Estimated by a model fitted to DFT

GaN (#186), interstitial silicon diffusion, wurtzite, neutral charge state by ML-r²SCAN => migration barrier 1.13 eV
cubic Y2O3 (#206), Cu_i–Cl_i pair by ML-estimated HSE06 => E_bind (isolated defects minus complex) for Cl_i^0 + Cu_i^+ → (Cl_i-Cu_i)^+ 0.58 eV
WSe2 (P63/mmc), vanadium migration by the interstitial mechanism, bulk 2H, charge +1 by ML-HSE06 => migration barrier 1.2 eV
sinoite (Si2N2O), P_Si–Mg_Si pair by surrogate HSE06 => E_bind (isolated defects minus complex) for Mg_Si^2- + P_Si^+ → (Mg_Si-P_Si)^- 1.95 eV
ZB InP, Re_In–C_P pair by ML-estimated HSE06 => E_bind (isolated defects minus complex) for C_P^- + Re_In^+ → (C_P-Re_In)^0 0.46 eV
ZrHfO4 (#7), W_Hf–Sc_Hf pair, compositionally ordered alloy by ML-estimated HSE06 (remark: shallow levels aren't counted) => E(4-/5-) - E_VBM 5.44 eV
GaAs (#216), interstitial vanadium diffusion, zinc-blende, neutral charge state by surrogate r²SCAN => migration barrier 1.13 eV
cubic In2O3, N_i–F_i pair by ML-HSE06 => E_bind (isolated defects minus complex) for F_i^- + N_i^0 → (F_i-N_i)^- 0.33 eV
Rh (#225), migration of the Ge_Rh–Va_Rh pair, fcc by estimated r²SCAN => migration barrier 1.51 eV
ZrO2 (P42/nmc), Be migration by the vacancy mechanism, tetragonal, on Zr's site, paired with a vacancy of Zr, charge -6 by estimated r²SCAN => migration barrier 2.38 eV
ZnS (F-43m), Cu migration by the vacancy mechanism, zinc-blende, on Zn's site, paired with a vacancy of Zn, charge -2 by ML-estimated r²SCAN => migration barrier 1.29 eV
h-BN, Va_N–F_N pair by surrogate HSE06 (remark: shallow levels aren't counted) => E_CBM - E(0/-) 1.39 eV
cubic Sc2O3 (Ia-3), Al on Sc's site next to interstitial Li by surrogate HSE06 => E_bind (isolated defects minus complex) for Fermi level in the middle of the gap 0.44 eV
HfO2 (#29), Hf_i–W_Hf pair by ML-predicted HSE06 => E_bind (isolated defects minus complex) for W_Hf^- + Hf_i^- → (W_Hf-Hf_i)^2- 2.67 eV
α-quartz SiO2 (P3221), Li on Si's site next to S on O's site by ML-estimated HSE06 (remark: shallow levels aren't counted) => E(0/-) - E_VBM 2.79 eV
B1 MgO, Ni_Mg–F_O pair by ML-predicted HSE06 (remark: shallow levels aren't counted) => E(2+/+) - E_VBM 0.74 eV
rhombohedral perovskite AlLaO3, Sr_La–F_O pair by ML-predicted HSE06 => E_bind (isolated defects minus complex) for F_O^+ + Sr_La^0 → (F_O-Sr_La)^+ 0.12 eV
alpha-Al2O3 (#167), Mn_i–C_i pair by ML-HSE06 (remark: shallow levels aren't counted) => E(2-/3-) - E_VBM 7.77 eV
hexagonal La2O3, K_La–Cd_La pair by ML-HSE06 => E_bind (isolated defects minus complex) for Cd_La^- + K_La^2- → (Cd_La-K_La)^3- 0.03 eV
zinc-blende GaP (F-43m), Ge on Ga's site next to Sc on Ga's site by ML-HSE06 => E_bind (isolated defects minus complex) for Ge_Ga^+ + Sc_Ga^0 → (Ge_Ga-Sc_Ga)^+ 0.03 eV
C (Fd-3m), interstitial Li next to interstitial vanadium (V, which isn't a vacancy) by ML-predicted HSE06 (remark: shallow levels aren't counted) => E_CBM - E(3+/2+) 4.49 eV
beta-Si3N4, Sn_Si–Sc_Si pair by ML-estimated HSE06 => E_bind (isolated defects minus complex) for Fermi level in the middle of the gap -0.12 eV
wurtzite ZnO (#186), Mn_i–Cl_i pair by ML-estimated HSE06 => E_bind (isolated defects minus complex) for Cl_i^+ + Mn_i^2+ → (Cl_i-Mn_i)^3+ -0.73 eV
InGaZnO4 (P2/m), Al on Zn's site next to Be on Ga's site, an ordered alloy by ML-predicted HSE06 => E_bind (isolated defects minus complex) for neutral pair from neutral constituents 2.63 eV